Surrogate-model predictions

Calculations on Fd-3m C(100) on Fm-3m Ar(110) with ML-predicted r2SCAN+rVV10 yield an ideal work of separation (W_sep) of 0.4 J m-2. Calculations on a film of P6_3/mmc Nb2AlC(0001) on Fm-3m Na2Se(111) with ML-predicted r2SCAN+rVV10 (remark: this method failed a lab check: work of separation) yield an ideal work of separation (W_sep) of 0.89 J m-2.